Estimated by a model fitted to DFT

estimated r²SCAN+rVV10 run on Pt(001) bonded to Hf-ended orthorhombic perovskite-type SrHfO3(101) (remark: this method failed a lab check: a work of adhesion's change between two substrates) finished: W_sep = 1.8 J/m²
estimated r²SCAN+rVV10 run on AlSb(100)/OsSb2(010) finished: W_sep = 1.5 J/m²
estimated r²SCAN+rVV10 run on TiC(100)/MoGe2(001) finished: W_sep = 2.9 J/m²
estimated r²SCAN+rVV10 run on P63/mmc Ru(10-10) on Pnma K2SO4(001) (remark: this method failed a lab check: work of separation) finished: W_sep = 0.5 J/m²